Approximate values: calculated results with some random noise added.

Property: transition level below conduction band (+2/-1); system: N on O's site next to Zn on Ga's site in InGaZnO4 (P2/m, an ordered alloy) (remark: the host may rearrange around N_O–Zn_Ga(+2)); approximate HSE06 value: about 1.7 eV.
The approximate r2SCAN binding energy (positive if they attract) (F_O(+1) + O_i(-2) → F_O–O_i(-1)) for fluorine replacing oxygen paired with an oxygen interstitial in β-Ga2O3 (remark: F_O–O_i(-1) has rearranged away from the named sites) is 2.87 eV.
For a system consisting of a bilayer with PdSe2 on top of PtS2 (remark: this method failed a lab check: barrier for holes), the approximate r²SCAN+rVV10 with HSE06 band edges hole barrier from the lower sheet into the upper is about -1.33 eV.
For a system consisting of chlorine replacing selenium paired with hydrogen at an interstitial site in zinc-blende ZnSe (F-43m), the approximate HSE06 binding energy (positive if they attract) (between neutral defects) is about 2.76 eV.
Approximate HSE06 puts the binding energy (positive if they attract) (between neutral defects) for oxygen replacing selenium paired with oxygen replacing selenium in 2H-WSe2 at 0.31 eV.
Evaluating the top of the highest hop in which the guest moves for V(P)-mediated S(P) diffusion in zinc-blende GaP (charge state +2) (remark: The guest and the vacancy have formal charges of one sign, so they may repel, and be kept together only by the definition) with approximate HSE06 gives 1.61 eV.
The approximate r²SCAN+rVV10 with HSE06 band edges prediction for the hole barrier of P42/mnm TaO2(110) on P63/mmc MnTe(0001) (remark: this method failed a lab check: a barrier's change between two metals on one substrate) is 0.35 eV.
Note that the approximate HSE06 transition level above valence band (-1/-2) for titanium replacing hafnium paired with a vacancy on the oxygen sublattice in zircon-type HfSiO4 is about 5.84 eV.
[approximate HSE06] The migration barrier (within the (1 -1 2) plane) for Au(i) migration in rhombohedral LaAlO3 (charge state -1) is 1.14 eV.
